These calculated values have been blurred a little, so none is exact

approximate HSE06 run on monoclinic HfO2 (P21/c), complex of N on the O site and Y on the Hf site (remark: the host may rearrange around N_O–Y_Hf(+5); N_O–Y_Hf(+5) may not be converged) finished: ε(+5/+4) referenced to the valence band edge = -0.01 eV